These calculated values have been blurred a little, so none is exact.

Based on approximate r2SCAN with HSE06 band edges, the hole barrier for 4H-SiC(0001) contacted by Ir$_{2}$Si (remark: this method failed its lab check) is estimated at 1.40 eV.
At the approximate r2SCAN meta-GGA level, the free energy of segregation to grain boundaries for hafnium in gold at 850 K is about -0.42 eV.
In this work, the binding energy (positive if they attract) (between neutral defects) for an interstitial H atom complexed with substitutional C on the N site in sinoite (disilicon dinitride oxide) at the approximate HSE06 hybrid DFT level is 4.8 eV.
If you need the migration barrier (within the (0 0 1) plane) for diffusion of La-site Ca via La vacancies in hexagonal lanthanum oxide (-4 charge state) (remark: The guest and the vacancy have formal charges of one sign, so they may repel, and be kept together only by the definition), approximate r2SCAN meta-GGA gives 1.71 eV.
For the segregation energy (from the interior of GaAs) for the Bi-on-As substitutional defect at the interface of Al$_{0.25}$Ga$_{0.75}$As on (001)-oriented GaAs (1.56×10¹⁴/cm²), the approximate HSE06 hybrid DFT value is -0.04 eV.
With approximate HSE06 hybrid DFT, the segregation energy (from the interior of In0.25Ga0.75As) for the O-on-As substitutional defect at the interface of In$_{0.25}$Ga$_{0.75}$As on (001)-oriented GaAs (1.56×10¹⁴/cm²) is about 0.01 eV.
The approximate HSE06 hybrid DFT result for the binding energy (positive if they attract) (between neutral defects) of substitutional Sn on the In site complexed with substitutional Al on the Ga site in IGZO (P2/m, atomically ordered alloy) is 0.16 eV.
The approximate r2SCAN+rVV10 value of the unrelaxed work of separation for monolayer lead iodide contacted by vanadium disulfide is about 0.03 J/m².
Our approximate r2SCAN+rVV10 with HSE06 band edges estimate of the valence offset (film less substrate) for the Sb$_{2}$Te$_{2}$Se(0001)/magnesium titanate (0001) heterojunction is 1.6 eV.
Note that the approximate r2SCAN meta-GGA lowest energy found relative to the nearest pair (charge +1, 4.67 Å apart) for In on Sn's site next to a vacancy of O in rutile SnO2 (P42/mnm) is 0.30 eV.
The approximate HSE06 hybrid DFT value of the energy relative to the main interface site (in place of Si, in the interior of Si) for substitutional Tl on Ge or Si sites at the Si$_{0.5}$Ge$_{0.5}$/Si(110) interface (1.19×10¹⁴/cm²) (remark: the alloy is an ordered stand-in) is 0.26 eV.
